- Sm2CuPtO4 [P-6m2, hexagonal]: ML-DFT (r2SCAN) phonon free energy at 100 K 48.0 meV atom⁻¹
- CsLaS2 [R-3m, rhombohedral]: ML-r2SCAN+rVV10 phonon free energy at 100 K 19.1 meV atom⁻¹